crystal  space group  case  functional  remark  result
Ca12Y4Mn3Ag12W  P3m1  -  ML-r2SCAN+rVV10  -  shear modulus μ 19 GPa
(0001) Cu5I2O12 surface  R-3  -  ML-r²SCAN  -  IP 6.8 eV
CdTe (001) contacted by Hf2Pd  -  -  ML-r2SCAN with HSE06 band edges  this method failed a lab check  Schottky barrier to the conduction band 0.3 eV
UGaBSe6  Cmc21  -  ML-r2SCAN+rVV10  -  electron effective mass 12 m0
ScPt5Ag2  Pbam  -  ML-r²SCAN  -  plasma energy ħω_p 4.0 eV
GdGe2Br3O13  P21/c  -  ML-r²SCAN  -  electron effective mass 3 m0
Be2Ga3AlO8  R3  -  ML-r²SCAN  -  E_form -2.5 eV/atom
In0.9375Ga0.0625As/InAs0.375P0.625 on ZnS0.25Te0.75(001)  -  -  ML-HSE06 + SOC  this method failed a lab check  CBO (InAs0.375P0.625 relative to In0.9375Ga0.0625As) 0.3 eV
ThB6  Pm-3m  -  ML-r2SCAN, quasi-harmonic to first order  -  mean linear thermal expansion coefficient at room temperature from r2SCAN 6 ppm/K
(0001) ZrSc5Ge14 surface  R-3  -  ML-r²SCAN  -  electron work function 4.5 eV
CuPdIn2  P-3m1  -  ML-PBEsol  -  bulk modulus B 100 GPa
Mn4SnAs2Se3  P-1  -  ML-r²SCAN  -  estimated Eg 0.0 eV
SrLu2O4  Pnma  carbon dopant on an oxygen site  ML-r2SCAN with HSE06 band edges  further charges may be stable  charge-state transition level (+/0) referenced to the VBM 2.4 eV
BaRaVS4  P21/m  -  ML-r2SCAN+rVV10  without LO-TO splitting  highest optical phonon frequency at Γ 464 cm-1
RbAlAg2Sb2TeSe5  P-1  -  ML-r2SCAN+rVV10  -  electron effective mass 0.6 m0
(01-15) Sc2MgO surface  R-3m  -  ML-r²SCAN  -  electron work function 3.3 eV
amorphous SiO2/HfO2 gate stack with 75% La–25% B oxide dipole layer  -  -  ML-r²SCAN  a learned potential made the glass; this method failed a lab check; the HfO2 is largely crystalline  threshold voltage shift -0.55 V
MgMn7Se8  F-43m  -  ML-HSE06  -  ion-clamped dielectric constant 5.2
InGaAs2 (110) contacted by ErH2  -  -  ML-r²SCAN  -  interfacial energy γ 0.0 J m⁻²
ZrO2  Pbca  gallium dopant on a zirconium site  ML-r2SCAN with HSE06 band edges  further charges may be stable  charge-state transition level (0/-) referenced to the VBM 1.0 eV
Zr (0001)/ML arsenene junction  -  -  ML-r2SCAN+rVV10 with HSE06 band edges  this method failed a lab check  Schottky barrier to the conduction band 1.1 eV
ZnSiAs2  I212121  -  ML-r2SCAN+rVV10  -  bulk modulus B 80 GPa
Fe2Ir3Pt2Rh  Fmm2  -  ML-r²SCAN  -  E_form -0.1 eV/atom
interface between Mo (110) and fluorite-structured SrF2 (110)  -  -  ML-r2SCAN+rVV10 with HSE06 band edges  -  Schottky barrier to the conduction band 3.0 eV